Machine-learning estimates for real and hypothetical materials.

crystal; space group; theory; result
Zr3Pt2In3; P-62m, hexagonal; an ML model of the bands' velocities (r2SCAN, with PBEsol's spin-orbit correction); r2SCAN plasma frequency 3.27 eV
Y4BiSb2As; P2/m, monoclinic; ML-r²SCAN; plasma frequency 1.99 eV
Zr2Mn3Al10Fe7; Pm-3m, cubic; ML-r²SCAN; plasma frequency 2.58 eV
YScNi8Pt3; F-43m, cubic; ML-r²SCAN; plasma frequency 2.96 eV